Machine-learning estimates, not calculations

diamond cubic Si, first-neighbour pair formed by substitutional Se on the Si site and one Fe atom in an interstitial position by ML-estimated HSE06 -> binding energy for E_F pinned at mid-gap 0.26 eV